Rough figures, taken from calculations and perturbed at random

HfZrO4 (Pc), Sc_Hf-V_O pair, an ordered alloy / approximate HSE06 / complex binding energy for total charge -2: -0.23 eV
diamond cubic Si (Fd-3m), Bi in place of one Si atom paired with a Si atom at an interstitial site / approximate HSE06 / energy lowering upon pairing, Bi_Si(+1) + Si_i(0) → Bi_Si–Si_i(+1): 0.27 eV
α-quartz SiO2, complex of substitutional Mg on the Si sublattice and Zr on the Si site / approximate HSE06 / stabilization energy of the pair in Mg_Si(-2) + Zr_Si(0) → Mg_Si–Zr_Si(-2): -0.27 eV
zinc-blende SiGe, As_Si-V_Si pair, an ordered alloy / approximate HSE06 (remark: As_Si–v_Si(0) can rearrange into a lower defect) / binding energy (attraction positive) for As_Si(+1) + v_Si(-1) → As_Si–v_Si(0): 0.17 eV
monoclinic HfO2 (P21/c), 1NN complex of W at a site normally held by Hf with an empty Hf lattice site / approximate HSE06 (remark: W_Hf–v_Hf can rearrange into a lower defect; v_Hf(-4) may not be converged) / binding energy (positive if they attract) (W_Hf(+1) + v_Hf(-4) → W_Hf–v_Hf(-3)): 1.5 eV
β-Ga2O3, S_O-Si_Ga pair / approximate HSE06 / binding energy associated with S_O(+2) + Si_Ga(+1) → S_O–Si_Ga(+3): -1.02 eV
C (Fd-3m), nearest-neighbour configuration of Mg substituting for C and Mg at a site normally held by C / approximate HSE06 / neutral complex dissociation energy: 2.78 eV
4H-SiC (P63mc), S on the C sublattice directly beside Be occupying one Si site / approximate HSE06 / energy gain upon Be_Si(-1) + S_C(+2) → Be_Si–S_C(+1): 2.61 eV
α-Al2O3 (R-3c), Cl on O's site next to N on O's site / approximate HSE06 (remark: the host may rearrange around Cl_O–N_O(-2); at or just beyond a band edge in HSE06) / ε(0/-2) − E_V: 7.96 eV
bixbyite Sc2O3, Pd(i) in the +2 charge state, unpaired electrons: 2 / approximate r2SCAN (remark: If the spin changes on the way, to 0 unpaired electrons, the barrier in r2SCAN could be as low as 1.37 eV; If the spin changes on the way, to 0 unpaired electrons, the barrier in HSE06 could be as low as 1.28 eV) / kinetic barrier to long-range diffusion (in all three dimensions): 1.63 eV
cubic BN, one Mg atom in place of a host B atom immediately neighbouring the B vacancy / approximate HSE06 (remark: Mg_B–v_B(0) can rearrange into a lower defect; Mg_B–v_B can rearrange into a lower defect) / binding energy (positive if they attract) (Mg_B(0) + v_B(0) → Mg_B–v_B(0)): 1.51 eV
β-Si3N4, C_N substitution paired with C substituting for N / approximate HSE06 / binding energy (positive if they attract) (C_N(-1) + C_N(-1) → C_N–C_N(-2)): -0.59 eV